Output of a DFT surrogate for real and hypothetical materials (not first-principles results)

[ML-r2SCAN+rVV10] SSb₂SeTe (R3̄m, No. 166) (remark: without LO-TO splitting): highest zone-center phonon = 239 cm-1